Within ML-r²SCAN, an amorphous SiO2/HfO2 stack with an oxide layer whose cations are 75% terbium and 25% niobium (remark: a learned potential made the glass; this method failed a lab check; the HfO2 is largely crystalline) is found to have a ΔVT of -0.285 V.

an amorphous SiO2/HfO2 stack with an oxide layer whose cations are 75% zirconium and 25% praseodymium was studied in ML-r²SCAN (remark: a learned potential made the glass; this method failed a lab check; the HfO2 is largely crystalline), where its ΔVT equals -0.240 V.

Within ML-r²SCAN, an amorphous SiO2/HfO2 stack with an oxide layer whose cations are 50% silver and 50% thulium (remark: a learned potential made the glass; this method failed a lab check; the HfO2 is largely crystalline) is found to have a ΔVT of -0.814 V.

an amorphous SiO2/HfO2 stack with an oxide layer whose cations are 75% europium and 25% molybdenum was studied in ML-r²SCAN (remark: a learned potential made the glass; this method failed a lab check; the HfO2 is largely crystalline), where its ΔVT equals -0.334 V.

an amorphous SiO2/HfO2 stack with an oxide layer whose cations are 75% titanium and 25% strontium was studied in ML-r²SCAN (remark: a learned potential made the glass; this method failed a lab check; the HfO2 is largely crystalline), where its ΔVT equals -0.395 V.

Within ML-r²SCAN, a-SiO2/(Dy,Gd)Ox/a-HfO2 (interlayer with Dy:Gd = 50:50 and 3.6×10¹⁴ cations cm⁻²) (remark: a learned potential made the glass; this method failed a lab check; the HfO2 is largely crystalline) is found to have a ΔVT of -0.416 V.

amorphous SiO2/HfO2 with an oxide layer of 75% Sc and 25% Ti was studied in ML-r²SCAN (remark: a learned potential made the glass; this method failed a lab check; the HfO2 is largely crystalline), where its ΔVT equals -0.080 V.

amorphous SiO2/HfO2 with a dipole layer of W oxide (3.6×10¹⁴ cations/cm²) was studied in ML-r²SCAN (remark: a learned potential made the glass; this method failed a lab check; the HfO2 is largely crystalline), where its ΔVT equals -0.222 V.

amorphous SiO2/HfO2 with an oxide layer of 75% Ta and 25% Sm was studied in ML-r²SCAN (remark: a learned potential made the glass; this method failed a lab check; the HfO2 is largely crystalline), where its ΔVT equals -0.194 V.

Within ML-r²SCAN, an amorphous SiO2/HfO2 stack with an oxide layer whose cations are 50% palladium and 50% zirconium (remark: a learned potential made the glass; this method failed a lab check; the HfO2 is largely crystalline) is found to have a ΔVT of -0.361 V.

amorphous SiO2/HfO2 with an oxide layer of 50% Na and 50% W was studied in ML-r²SCAN (remark: a learned potential made the glass; this method failed a lab check; the HfO2 is largely crystalline), where its ΔVT equals -1.008 V.

Within ML-r²SCAN, an amorphous SiO2/HfO2 stack with an oxide layer whose cations are 75% cesium and 25% samarium (remark: a learned potential made the glass; this method failed a lab check; the HfO2 is largely crystalline) is found to have a ΔVT of -1.802 V.